Estimates, from a fitted model

For each compound: ML-estimated melting point [kelvin]; ML-estimated bulk modulus B [GPa]; ML-estimated thermal conductivity [W/(m K)]; ML-estimated formation enthalpy [eV/atom]; ML-estimated Debye temperature Θ_D [K]
ordered K0.5Li0.5: 401, 5.7, 55, 0.00, 153
MnCuRh2: 1614, 180, 54, -0.22, 364
Cs1.24Rb0.76: 321, 2.20, 18.2, -0.07, 44.9
YB5.4Ni0.3: 2449, 190, 29.6, -0.51, 874
Bi2Rh3O2: 1320, 131, 8.7, -0.64, 220
Rb2Sn(NbSe3)2: 1190, 30.7, 0.62, -1.01, 172
NaGdCoCl6: 838, 25.7, 1.23, -1.95, 210
Al7Re3: 1966, 172, 24.1, -0.37, 466